Values estimated by a neural network for possibly hypothetical materials

ML-r²SCAN+rVV10 gives a single Se ↔ As site swap in As2SeS2 in R-3m (charge: 0) an energy to exchange two nearby atoms of 1.40 eV.